Machine-learning estimates, not calculations

monoclinic HfO2, interstitial F with substitutional Li on the Hf site as its nearest neighbour | ML-estimated HSE06 (remark: shallow levels aren't counted) | ε(-2/-4) referenced to the valence band edge: 2.53 eV